| Formula | Symmetry | Method | G [GPa] |
|---|---|---|---|
| ordered AgBr0.25Cl0.75 | Im-3m, No. 229 | ML-r2SCAN+rVV10 | 11 |
| As1 Se6 Y3 | Cmc21, No. 36 | ML-r2SCAN+rVV10 | 21 |